Predictions of a model fitted to DFT for known or invented materials (not simulated directly)

We ran ML-r²SCAN+rVV10 shifted to the HSE06 gap on EuBr3 (C2/m) and found that its onset of direct absorption at 1 per μm is 1.6 eV.
When C17H12Br2S5 (P31c) is calculated with ML-r²SCAN+rVV10 shifted to the HSE06 gap, the onset of direct absorption at 1 per μm is 3.1 eV.
When K2CdSiS4 (I-4) is calculated with ML-r²SCAN+rVV10 shifted to the HSE06 gap, the onset of direct absorption at 1 per μm is 4.2 eV.
When KDyGeS4 (P2_1) is calculated with ML-r²SCAN+rVV10 shifted to the HSE06 gap, the onset of direct absorption at 1 per μm is 3.7 eV.
When CsAsN2 (C2/c) is calculated with ML-r²SCAN shifted to the HSE06 gap, the onset of direct absorption at 1 per μm is 4.5 eV.
When C6H7Cl2N (P-1) is calculated with ML-r²SCAN+rVV10 shifted to the HSE06 gap, the onset of direct absorption at 1 per μm is 3.9 eV.
We ran ML-r²SCAN shifted to the HSE06 gap on Gd6TmInS6O6 (P-1) and found that its onset of direct absorption at 1 per μm is 3.6 eV.
We ran ML-r²SCAN shifted to the HSE06 gap on BeAl2Tl4S10 (P2_1/c) and found that its onset of direct absorption at 1 per μm is 2.0 eV.